These calculated values have been blurred a little, so none is exact.

Result for BN on HfS3, approximate r2SCAN+rVV10 with HSE06 band edges level, conduction band offset ΔEc (positive if lower in HfS₃): 3.59 eV.
The approximate r2SCAN+rVV10 with HSE06 band edges functional places the conduction band offset ΔEc (positive if lower in HfSeS) for a bilayer with WTeS on top of HfSeS at about 0.5 eV.
The table lists the approximate r2SCAN+rVV10 with HSE06 band edges conduction band offset ΔEc (positive if lower in MoSi₂N₄) for a bilayer with tin diselenide on top of MoSi₂N₄ as -1.52 eV.
Approximate r2SCAN+rVV10 with HSE06 band edges | MoSi2N4 on WTeSe | conduction band offset ΔEc (positive if lower in WTeSe) | 0.5 eV
If you need the conduction band offset ΔEc (positive if lower in In₂Se₃-tet) for a bilayer with bismuth tellurobromide on top of In2Se3-tet, approximate r2SCAN+rVV10 with HSE06 band edges gives -1.57 eV.
For reference, the approximate r2SCAN+rVV10 with HSE06 band edges conduction band offset ΔEc (positive if lower in Mo₀.₇₅W₀.₂₅Se₂) for WSeS on Mo0.75W0.25Se2 is about -0.39 eV.
The approximate r2SCAN+rVV10 with HSE06 band edges data give the conduction band offset ΔEc (positive if lower in ZrNI) for SnSe2 on ZrNI as -1.16 eV.
For a bilayer with magnesium hydroxide on top of tin disulfide (remark: unreliable, as it has next to no gap), we find the approximate r2SCAN+rVV10 with HSE06 band edges conduction band offset ΔEc (positive if lower in SnS₂) to be 3.2 eV.
In this work, the conduction band offset ΔEc (positive if lower in HgI₂) for LaOCl on HgI2 at the approximate r2SCAN+rVV10 with HSE06 band edges level is 1.8 eV.
At the approximate r2SCAN+rVV10 with HSE06 band edges level, the conduction band offset ΔEc (positive if lower in SnS) for a bilayer with PtSeTe on top of tin monosulfide is about -0.7 eV.
The short answer is that the approximate r2SCAN+rVV10 with HSE06 band edges conduction band offset ΔEc (positive if lower in HfSSe) for a bilayer with W₀.₅Mo₀.₅S₂ on top of HfSSe is 0.53 eV.
In the approximate r2SCAN+rVV10 with HSE06 band edges description of a bilayer with zirconium triselenide on top of In2Se3-tet, the conduction band offset ΔEc (positive if lower in In₂Se₃-tet) is about -0.48 eV.
Note that the approximate r2SCAN+rVV10 with HSE06 band edges conduction band offset ΔEc (positive if lower in In₂Se₃-oct) for a bilayer with zirconium nitride chloride on top of In2Se3-oct is about 0.80 eV.
